# Neural-network predictions (not simulated directly)

Q: What does ML-r2SCAN+rVV10 with HSE06 band edges give for the Ag2GeS3(110) (Cmc21)/SrTiO3(100) (Pm-3m) interface?
A: The valence offset (film less substrate) is 1.9 eV.

Q: What does ML-r2SCAN+rVV10 with HSE06 band edges give for the Ba2ZrO4(001) (I4/mmm)/Y2O3(110) (Ia-3) interface?
A: The valence offset (film less substrate) is 0.4 eV.

Q: What does ML-r2SCAN+rVV10 with HSE06 band edges give for I-42d AgGaSe2(101) on P4/nmm BaHCl(101)?
A: The valence offset (film less substrate) is 1.4 eV.

Task: estimate the ML-r2SCAN+rVV10 with HSE06 band edges result for the LuN(100) (Fm-3m)/SiC(100) (F-43m) interface, fit 2.
Answer: valence offset (film less substrate) 0.6 eV

Q: What does ML-r2SCAN+rVV10 with HSE06 band edges give for the SrS(100) (Fm-3m)/BiOBr(001) (P4/nmm) interface?
A: The valence offset (film less substrate) is 2.5 eV.

Q: What does ML-r2SCAN+rVV10 with HSE06 band edges give for the SnSb2Te4(0001) (R-3m)/MgAl2O4(110) (Fd-3m) interface?
A: The valence offset (film less substrate) is 3.1 eV.

Q: What does ML-r2SCAN+rVV10 with HSE06 band edges give for the MgAl2O4(110) (Fd-3m)/SnO2(110) (P42/mnm) interface, fit 3?
A: The valence offset (film less substrate) is 0.1 eV.

Task: estimate the ML-r2SCAN+rVV10 with HSE06 band edges result for the SrY2O4(001) (Pnma)/SrF2(110) (Fm-3m) interface.
Answer: valence offset (film less substrate) 3.5 eV

Task: estimate the ML-r2SCAN+rVV10 with HSE06 band edges result for the Nd2O3(0001) (P-3m1)/SnO2(101) (P42/mnm) interface (remark: 4f levels left out).
Answer: valence offset (film less substrate) 0.5 eV

Task: estimate the ML-r2SCAN+rVV10 with HSE06 band edges result for the Bi2Se3(0001) (R-3m)/Gd2O3(110) (Ia-3) interface (remark: 4f levels left out).
Answer: valence offset (film less substrate) 0.5 eV

Q: What does ML-r2SCAN+rVV10 with HSE06 band edges give for Pnma NdRhO3(100) on Fd-3m MgIn2S4(100) (remark: 4f levels left out)?
A: The valence offset (film less substrate) is 0.5 eV.

Q: What does ML-r2SCAN+rVV10 with HSE06 band edges give for the SrCN2(01-12) (R-3m)/Ge(100) (Fd-3m) interface, fit 2?
A: The valence offset (film less substrate) is -2.8 eV.